Estimates for ideal, clean interfaces

compound  method  remark  result
fcc Th(110)/chalcopyrite ZnSnSb2(110)  ML-r2SCAN+rVV10  this method failed a lab check: work of separation  separation work 2.32 J m-2
β-Mo2N(100)/tetragonal HfH2(101)  ML-r2SCAN+rVV10  -  separation work 3.23 J m-2
B2 TiRe(111)/rutile RuO2(100)  ML-r2SCAN+rVV10  -  separation work 5.39 J m-2
cubic NdSe(100)/cubic CdSe(100)  ML-r2SCAN+rVV10  this method failed a lab check: work of separation  separation work 1.08 J m-2
La(001)/WSi2(110)  ML-r2SCAN+rVV10  this method has passed no lab check, and failed one on pairs that react  ideal work of separation (W_sep) 2.71 J m-2
orthorhombic GeF2(101)/tetragonal BaTe3(100)  ML-r2SCAN+rVV10  -  separation work 0.22 J m-2
orthorhombic FeAl3Si2(001)/tetragonal TiAl(001)  ML-r2SCAN+rVV10  -  separation work 4.07 J m-2
trigonal Ta2C(01-11)/trigonal CaMg2Sb2(10-11)  ML-r2SCAN+rVV10  this method failed a lab check: work of separation  separation work 1.31 J m-2
hexagonal YGa2(11-20)/orthorhombic ZrGeTe4(010)  ML-r2SCAN+rVV10  this method failed a lab check: work of separation  separation work 0.73 J m-2
fcc Al(110)/cubic NiMnSb(111)  ML-r2SCAN+rVV10  -  separation work 2.67 J m-2
rock-salt NdTe(100)/orthorhombic ScGe(111)  ML-r2SCAN+rVV10  -  separation work 1.12 J m-2
CuZn(110)/B-terminated VB2(0001)  ML-r2SCAN+rVV10  this method has passed no lab check, and failed one on pairs that react  ideal work of separation (W_sep) 3.09 J m-2
trigonal TiTe2(0001)/cubic LaPt2(100)  ML-r2SCAN+rVV10  -  separation work 1.39 J m-2
Pt(001) on B-ended W2B(001) (CuAl2 structure)  ML-r2SCAN+rVV10  this method has passed no lab check, and failed one on pairs that react  ideal work of separation (W_sep) 4.87 J m-2
Pnma PbCl2(001) on R-3 ZnTiO3(0001)  ML-r2SCAN+rVV10  -  separation work 0.53 J m-2
Fm-3m K2S(110) on Fm-3m SnF3(110)  ML-r2SCAN+rVV10  -  separation work 0.78 J m-2
Pnma Cr3C(011) on P21 HfZrO4(001) [ferroelectric hafnia (100)]  ML-r2SCAN+rVV10  this method failed a lab check: work of separation  separation work 2.76 J m-2
A15 Nb3Au(111)/orthorhombic HfSi2(010)  ML-r2SCAN+rVV10  -  separation work 3.88 J m-2
δ-Ni2Si(100)/tetragonal YB4(001)  ML-r2SCAN+rVV10  -  separation work 3.54 J m-2
cubic ScSb(100)/rhombohedral LiRhO2(10-14)  ML-r2SCAN+rVV10  this method failed a lab check: work of separation  separation work 1.72 J m-2
tetragonal TiAl3(112)/bcc Li(110)  ML-r2SCAN+rVV10  -  separation work 1.69 J m-2
half-Heusler NdPdBi(110)/cubic CdF2(110)  ML-r2SCAN+rVV10  -  separation work 1.8 J m-2
hexagonal WN(10-12)/L12 HfIr3(111)  ML-r2SCAN+rVV10  -  separation work 5.65 J m-2
cubic YPd3(100)/tetragonal TiAl(110)  ML-r2SCAN+rVV10  -  separation work 4.85 J m-2
cubic HoTe(100)/half-Heusler NbFeSb(100)  ML-r2SCAN+rVV10  this method failed a lab check: work of separation  separation work 2.01 J m-2
Na(110) on Nb2O5(100) (B-type pentoxide structure)  ML-r2SCAN+rVV10  this method failed a lab check: a work of adhesion's change between two substrates  ideal work of separation (W_sep) 1.37 J m-2
cubic ThN(111)/cubic ZrRh3(111)  ML-r2SCAN+rVV10  -  separation work 4.25 J m-2
hexagonal Be(10-10)/orthorhombic SnS(100)  ML-r2SCAN+rVV10  this method failed a lab check: work of separation  separation work 0.78 J m-2
fcc Au(100)/C15 HfMo2(111)  ML-r2SCAN+rVV10  -  separation work 4.24 J m-2
P4/nmm Ba2OTe(001) on Fm-3m BaO(100)  ML-r2SCAN+rVV10  -  separation work 0.32 J m-2
orthorhombic Pd3Te2(021)/orthorhombic BiTi8O7(010)  ML-r2SCAN+rVV10  -  separation work 1.85 J m-2
orthorhombic Ni3B(010)/monoclinic MgGeO3(110)  ML-r2SCAN+rVV10  this method failed a lab check: work of separation  separation work 1.47 J m-2